# Output of a DFT surrogate for known or invented materials (not first-principles results)

[ML-DFT (r2SCAN)] amorphous SiO2/HfO2 with an oxide layer of 75% Ga and 25% Nb (remark: a learned potential made the glass; this method failed a lab check; the HfO2 is largely crystalline): threshold voltage shift = 0.090 V
[ML-DFT (r2SCAN)] Mo3Bi–amorphous HfO2 interface (remark: a learned potential made the glass; this method failed a lab check): eWF = 4.10 eV
[ML-DFT (r2SCAN)] amorphous SiO2/HfO2 with an oxide layer of 50% B and 50% Sr (remark: a learned potential made the glass; this method failed a lab check; the HfO2 is largely crystalline): threshold voltage shift = -0.783 V
[an ML model of a learned potential] Y2O3-GeO2 glass (molar ratio 65.3:34.7): mass density (ρ) = 4.80 g/cm³
[ML-r²SCAN+rVV10] MgO-B2O3 glass (molar ratio 95.3:4.7) (remark: a learned potential made the glass): mass density (ρ) = 2.88 g/cm³
[ML-DFT (r2SCAN)] tetragonal Cu2AlGeS4 (#121): rigidity modulus = 23.9 GPa
[ML-DFT (r2SCAN)] rhombohedral Zr2AgGe3 (#166): B_0 = 117 GPa
[ML-DFT (r2SCAN)] Al2WO6 (P321), (20-21) surface: specific surface energy = 1.37 J m-2
[ML-r²SCAN+rVV10] amorphous In60Lu20Zr20 oxide (remark: a learned potential made the glass): mass density (ρ) = 7.07 g/cm³
[ML-DFT (r2SCAN)] Al2O3-SiO2-MgO-TiO2 glass (molar ratio 18.3:36.7:27.2:17.8) (remark: a learned potential made the glass): estimated band gap including tail states = 3.28 eV
[ML-DD-RSH-CAM] hexagonal aluminum nitride (#186), Sc atom occupying an Al lattice site (Sc_Al) (remark: further charges may be stable): transition level ε(+/0) measured from the VBM = 0.57 eV
[ML-r²SCAN with HSE06's shift] amorphous Ti57Hf24Sr13Ta6 oxide (remark: a learned potential made the glass; this method failed a lab check): estimated Tauc bandgap E_g = 4.25 eV
[ML-r²SCAN+rVV10] monolayer BiOBr on Cu(100): W_ad (unrelaxed) = 0.50 J m-2
[ML-r²SCAN+rVV10] CdMg4Se5 (I-4m2): direction-averaged phonon thermal conductivity of the isotopically pure crystal at 300 K from the Boltzmann transport equation with r2SCAN = 8.6 W/m·K
[ML-r²SCAN with HSE06 band edges] 4H-SiC(000-1) contacted by Ti3Pd5 (remark: this method failed a lab check): E_c − E_F at the interface = 1.39 eV
[ML-DFT (r2SCAN)] rhombohedral Sc8C3P4 (#166): E_f = -1.11 eV/atom
[ML-r²SCAN+rVV10] rhombohedral La2Mg3N4 (#166): estimated bandgap = 1.33 eV
[ML-DFT (r2SCAN)] Se38S32Ge21Zn9 glass (remark: a learned potential made the glass): DC dielectric constant = 7.7
[ML-DFT (r2SCAN)] cubic TaRh6Sb (#225): E_f = -0.46 eV/atom
[ML-DFT (r2SCAN)] tetragonal CaYSn4 (#119): E_f = -0.50 eV/atom
[ML-DFT (r2SCAN)] SiO2/HfO2 (amorphous, oxide dipole layer with Ba/Ca = 50/50) (remark: a learned potential made the glass; this method failed a lab check; the HfO2 is largely crystalline): threshold voltage shift = -1.181 V
[ML-DFT (r2SCAN)] crystalline MoAlN2–amorphous SiO2 interface (remark: a learned potential made the glass): W_sep (unrelaxed) = 1.42 J m-2
[ML-r²SCAN+D3] amorphous As51Se38S11 (remark: a learned potential made the glass): estimated electronic gap not counting tail states = 1.66 eV
[ML-DFT (r2SCAN)] cubic vanadium (#223), Zn at infinite dilution: heat of solution ΔH_sol from the pure element = -0.05 eV